Estimates for ideal, clean interfaces

## film of P-62m tantalum nitride (10-10) on P42/mnm ruthenium dioxide (101)
surrogate r2SCAN+rVV10 results
interfacial work of separation: 3.73 J/m²

## film of I4/mmm zirconium dihydride (101) on Fm-3m holmium monotelluride (100)
surrogate r2SCAN+rVV10 results
interfacial work of separation: 1.23 J/m²

## ceria(110)/CuPd(110) interface
surrogate r2SCAN+rVV10 results
remark: this method failed a lab check: a work of adhesion's change between two substrates
interfacial work of separation: 1.55 J/m²

## film of Pm-3m YbHg(100) on I41/a strontium tungstate (101)
surrogate r2SCAN+rVV10 results
remark: this method failed a lab check: work of separation
interfacial work of separation: 1.19 J/m²

## film of P63/mmc ruthenium(0001) on Pm-3m ScPd3(110)
surrogate r2SCAN+rVV10 results
interfacial work of separation: 3.69 J/m²

## film of Fm-3m silver(110) on R32 trinickel diselenide (10-11)
surrogate r2SCAN+rVV10 results
interfacial work of separation: 1.38 J/m²

## film of P-4m2 AlInP2(100) [zincblende (110)] on P4/nmm SmSF(001)
surrogate r2SCAN+rVV10 results
interfacial work of separation: 0.77 J/m²

## film of R-3m boron suboxide (01-12) on Fm-3m cesium zirconium chloride (100)
surrogate r2SCAN+rVV10 results
interfacial work of separation: 0.35 J/m²

## film of Fm-3m titanium nitride (100) on Pnnm calcium chloride (010)
surrogate r2SCAN+rVV10 results
remark: this method failed a lab check: work of separation
interfacial work of separation: 0.34 J/m²

## film of Fm-3m silver(111) on R-3m Pt3Te4(0001)
surrogate r2SCAN+rVV10 results
interfacial work of separation: 1.12 J/m²

## film of Pm-3m LiTl(111) on R-3m SrSn2As2(0001)
surrogate r2SCAN+rVV10 results
interfacial work of separation: 0.64 J/m²

## film of Cmcm titanium disilicide (010) on P4/mmm NbIr(101)
surrogate r2SCAN+rVV10 results
interfacial work of separation: 4.47 J/m²

## Cmcm ScSi(111) on Pnma MoO3(100)
surrogate r2SCAN+rVV10 results
remark: this method failed a lab check: work of separation
interfacial work of separation: 2.47 J/m²

## film of Fm-3m calcium(110) on Pnma magnesium tetraboride (100)
surrogate r2SCAN+rVV10 results
remark: this method failed a lab check: work of separation
interfacial work of separation: 1.95 J/m²

## film of Fdd2 silver(III) oxide (010) on R-3m boron suboxide (01-12)
surrogate r2SCAN+rVV10 results
interfacial work of separation: 5.14 J/m²

## Sc-terminated scandium diboride (11−21)/Pt3Sn(111) interface
surrogate r2SCAN+rVV10 results
remark: this method has passed no lab check, and failed one on pairs that react
interfacial work of separation: 3.42 J/m²

## barium tungstate (101)/titanium aluminide (101) interface
surrogate r2SCAN+rVV10 results
remark: this method failed a lab check: a work of adhesion's change between two substrates
interfacial work of separation: 0.66 J/m²

## Imm2 Cu2SnTe3(010) on Fm-3m YSe(100)
surrogate r2SCAN+rVV10 results
interfacial work of separation: 1.07 J/m²

## film of Fm-3m mercury polonide (110) on P63/mmc AuSn(0001)
surrogate r2SCAN+rVV10 results
interfacial work of separation: 1.57 J/m²

## film of P63mc lead iodide (0001) on Pmc21 AlGaN2(010) [wurtzite (10-10)]
surrogate r2SCAN+rVV10 results
interfacial work of separation: 0.33 J/m²

## film of R-3c gallium oxide (0001) on P-3m1 erbium oxyselenide (0001)
surrogate r2SCAN+rVV10 results
interfacial work of separation: 1.17 J/m²

## film of I4/mmm indium(101) on I4/mmm NbPd3(112)
surrogate r2SCAN+rVV10 results
interfacial work of separation: 2.57 J/m²

## P2/c ZnWO4(110) on I41/a SrWO4(101)
surrogate r2SCAN+rVV10 results
interfacial work of separation: 0.66 J/m²

## P6/mmm LaGa2(10-12) on P63/mmc GaS(0001)
surrogate r2SCAN+rVV10 results
remark: this method failed a lab check: work of separation
interfacial work of separation: 0.73 J/m²

## Pnma Pt2Ge3(100) on P-3m1 Sc2C(01-11)
surrogate r2SCAN+rVV10 results
interfacial work of separation: 3.33 J/m²

## P42/ncm AuBr(001) on Fm-3m CaTe(100)
surrogate r2SCAN+rVV10 results
interfacial work of separation: 0.24 J/m²

## film of P-6m2 molybdenum phosphide (0001) on Pm-3m Ca3SnO(110)
surrogate r2SCAN+rVV10 results
remark: this method failed a lab check: work of separation
interfacial work of separation: 1.73 J/m²

## P-421c Pd4Se(001) on P21/c Sr2B2O5(001)
surrogate r2SCAN+rVV10 results
remark: this method failed a lab check: work of separation
interfacial work of separation: 1.1 J/m²

## film of Fm-3m Co2MnSi(211) on I4/mcm titanium diantimonide (110)
surrogate r2SCAN+rVV10 results
interfacial work of separation: 2.65 J/m²

## film of Imm2 SrSi6N8(100) on Pmn21 AgCd2GaS4(100)
surrogate r2SCAN+rVV10 results
interfacial work of separation: 1.81 J/m²

## Pm-3m TmMg(100) on I4/mcm Hf2Si(101)
surrogate r2SCAN+rVV10 results
interfacial work of separation: 2.77 J/m²

## film of Fm-3m Co2FeAl(111) on I4/mmm tin(IV) fluoride (001)
surrogate r2SCAN+rVV10 results
remark: this method failed a lab check: work of separation
interfacial work of separation: 1.17 J/m²